Estimates for ideal, clean interfaces

Crystal & Method & Remark & Work of separation [J/m²] \\
\hline
tetragonal InGaAs$_2$(100) [zincblende (110)]/orthorhombic SrHfO$_3$(010) & ML-predicted r²SCAN+rVV10 & - & 0.74 \\
Mg(0001) on a NiSi(011) substrate & ML-predicted r²SCAN+rVV10 & this method has passed no lab check, and failed one on pairs that react & 2.24 \\
P4/mmm Sr2Nb5O9(001) on Fm-3m Ag(111) & ML-predicted r²SCAN+rVV10 & - & 1.15 \\
cubic PbSe(110)/tetragonal AgInSe$_2$(110) & ML-predicted r²SCAN+rVV10 & - & 0.75 \\
Ibam Ti6Ge5(011) on P63/mmc Nd(0001) & ML-predicted r²SCAN+rVV10 & - & 2.42 \\
orthorhombic Ti$_3$B$_4$(001)/monoclinic LuNbO$_4$(110) & ML-predicted r²SCAN+rVV10 & this method failed a lab check: work of separation & 1.41 \\
Fm-3m ThN(111) on R-3c AlF3(0001) & ML-predicted r²SCAN+rVV10 & this method failed a lab check: work of separation & 1.91 \\
tetragonal BaSrTi$_2$O$_6$(100) [perovskite (110)]/rhombohedral MoS$_2$(0001) & ML-predicted r²SCAN+rVV10 & - & 0.39 \\
tetragonal BaWO$_4$(001)/rhombohedral NaHoS$_2$(10$\bar{1}$4) & ML-predicted r²SCAN+rVV10 & - & 0.77 \\
Cu3Au-type PaIr$_3$(111)/hexagonal WC(10$\bar{1}$1) & ML-predicted r²SCAN+rVV10 & - & 4.36 \\
tetragonal WSi$_2$(101)/trigonal MgO$_2$H$_2$(0001) & ML-predicted r²SCAN+rVV10 & this method failed a lab check: work of separation & 0.46 \\
cubic BaZrO$_3$(100)/orthorhombic YF$_3$(010) & ML-predicted r²SCAN+rVV10 & - & 0.66 \\
cubic InP(110)/trigonal SrMg$_2$Bi$_2$(0001) & ML-predicted r²SCAN+rVV10 & - & 0.84 \\
trigonal Ta$_2$C(0001)/orthorhombic Pd$_7$Se$_4$(110) & ML-predicted r²SCAN+rVV10 & - & 4.06 \\
Heusler Co$_2$MnSn(100)/cubic LuMg(100) & ML-predicted r²SCAN+rVV10 & - & 3.87 \\
tetragonal Ba$_2$PbO$_4$(110)/cubic InAs(110) & ML-predicted r²SCAN+rVV10 & - & 1.23 \\